Surrogate-model predictions

We ran ML-predicted r2SCAN on Nb on interstitial sites in charge state +2 in bixbyite In2O3 and found that its migration barrier is 1.69 eV.